Rough figures, taken from calculations and perturbed at random

When a Ca_Al substitution next to a vacancy on the N site in wurtzite AlN (P63mc) is calculated with approximate HSE06, the position of the -1/-2 level above the VBM is 5.29 eV.

We ran approximate HSE06 on a vacant N site beside Mn substituting for Ga in wurtzite GaN and found that its thermodynamic charge transition level (0/-1) from the valence band is 3.42 eV.

We ran approximate HSE06 on a vacant Zr site beside Ta substituting for Hf in Hf0.5Zr0.5O2 in hafnia's polar orthorhombic form, with Hf and Zr in alternate (001) planes (remark: Ta_Hf–v_Zr can rearrange into a lower defect) and found that its E(-3/-4) − E_VBM is 5.49 eV.

When substitutional Al on the Hf sublattice paired with a N_O substitution in ferroelectric orthorhombic HfO2 is calculated with approximate HSE06, the energy of the +3/+1 transition above the valence band top is 2.66 eV.